The numbers that follow are not calculations or measurements: all are machine-learned estimates of what the specified method would give. Some random noise has been added.

The short answer is that the estimated r²SCAN relaxed separation energy per unit area for the Ti(0001)/rutile-type ZnF$_{2}$(100) junction incorporating a sheet density of 1.1e15 S atoms per cm² (remark: not checked against measurements) is 0.37 J m-2.
Turning to the Ru_B-Se_N associate in zinc blende BN, the estimated HSE06 binding energy (positive if they attract) (between neutral defects) amounts to 0.5 eV.
The relaxed work of separation (impurity left on the energetically preferred surface) for the Rh(111)/calcite-type CaCO$_{3}$(10-14) boundary decorated with S at a coverage of 1/2 ML (remark: not checked against measurements), according to estimated r²SCAN, is 0.0 J m-2.
Estimated HSE06 association energy (isolated defects minus complex) for neutral defects for the C-Br pair (Cᵢ–Br_Te) in CdTe (cadmium telluride): about 0.9 eV.
Note that the estimated r²SCAN segregation energy (negative when the best interface site is more stable than a site inside the semiconductor) for the Ta$_{3}$Au/Si(110) heterointerface hosting Te on a host lattice site (remark: an idealized interface) is -1.8 eV.
The estimated r²SCAN number for the bulk-to-interface transfer energy (dopant energy at the best interface site minus that in the semiconductor) of Ga substituting for Si in the interfacial region of Au$_{2}$Ga/Si(100) (remark: an idealized interface) is -0.5 eV.
For the relaxed work of separation of Ir(001) in contact with wurtzite-type ZnO(10-10) across an interface containing 0.86 ML of C (remark: not checked against measurements), estimated r²SCAN yields 1.26 J m-2.
With estimated HSE06, the pairing energy (neutral pair from neutral constituents, positive means attraction) for the Si(P)–Mo(i) pair in GaP is 2.2 eV.
Density functional theory with estimated r²SCAN puts the bulk-to-interface segregation energy for a-Y$_{0.9}$Hf$_{0.1}$O$_{1.55}$ on SiGe$_{3}$(001) with substitutional Al at the interface (remark: an idealized interface; a learned potential made the glass) at -0.7 eV.
The entry for Cu(001) in contact with rock salt-type TiN(001) across an interface containing a sheet density of 1.0e15 O atoms per cm² (remark: not checked against measurements) records the estimated r²SCAN relaxed separation work as about 1.76 J m-2.
For the (La_{Zr} + In_{Zr}) complex in zirconium silicate (ZrSiO4) (I4_1/amd), estimated HSE06 gives the binding energy (positive if they attract) (between neutral defects) as about -0.1 eV.
